Fm-3m ScSe(100) on Fm-3m Au(100), fit 3 by ML-r2SCAN+rVV10 → contact potential difference (CPD) -2.1 eV
cubic Ag (110) on a cubic Fe (110) substrate by ML-r2SCAN+rVV10 → contact potential difference (CPD) -0.7 eV
cubic LaMg (111) on a cubic NbIr3 (111) substrate by ML-r2SCAN+rVV10 → contact potential difference (CPD) -2.7 eV
orthorhombic Ti9Se2 (010) on a cubic Pd3Sn (100) substrate by ML-r2SCAN+rVV10 → contact potential difference (CPD) -1.0 eV
hexagonal Mg (10-10) on a tetragonal RuO2 (100) substrate, fit 3 by ML-r2SCAN+rVV10 → contact potential difference (CPD) -2.2 eV
Fm-3m NbN(100) on I4/m Ti5Te4(110) by ML-r2SCAN+rVV10 → contact potential difference (CPD) -0.6 eV
orthorhombic FeAl6 (100) on a trigonal Co2AlSi2 (0001) substrate by ML-r2SCAN+rVV10 → contact potential difference (CPD) -1.1 eV
hexagonal Ti (10-11) on a rhombohedral Ni3C (11-23) substrate by ML-r2SCAN+rVV10 → contact potential difference (CPD) -0.9 eV
cubic Ir (111) on a hexagonal NbB2 (10-11) substrate by ML-r2SCAN+rVV10 → contact potential difference (CPD) 1.1 eV
tetragonal V3B2 (100) on a cubic Ag (111) substrate by ML-r2SCAN+rVV10 → contact potential difference (CPD) -0.6 eV
hexagonal HfB2 (10-11) on an orthorhombic CrB (010) substrate, fit 3 by ML-r2SCAN+rVV10 → contact potential difference (CPD) 0.0 eV
hexagonal Zr (10-10) on a cubic Ni (100) substrate by ML-r2SCAN+rVV10 → contact potential difference (CPD) -1.1 eV
cubic Th (100) on a tetragonal IrO2 (110) substrate by ML-r2SCAN+rVV10 → contact potential difference (CPD) -2.5 eV
monoclinic NbSb2 (10-1) on a trigonal Sb2Te (0001) substrate by ML-r2SCAN+rVV10 → contact potential difference (CPD) 0.6 eV
cubic PdCu3 (110) on a tetragonal TiSb2 (112) substrate, fit 2 by ML-r2SCAN+rVV10 → contact potential difference (CPD) -0.1 eV
hexagonal Zr5Al3C (10-11) on a cubic Cr (100) substrate by ML-r2SCAN+rVV10 → contact potential difference (CPD) 0.1 eV